Q: What does ML-r2SCAN+rVV10 give for amorphous silicon aluminum oxynitride (Al/(Si+Al) = 0.24, N/(N+O) = 0.19) (remark: a learned potential made the glass)?
A: The average bond length d<sub>avg</sub> is 1.69 Å.

Task: estimate the ML-r²SCAN result for a-Fe<sub>65</sub>B<sub>27</sub>Ti<sub>8</sub> (remark: a learned potential made the glass).
Answer: average bond length d<sub>avg</sub> 2.45 Å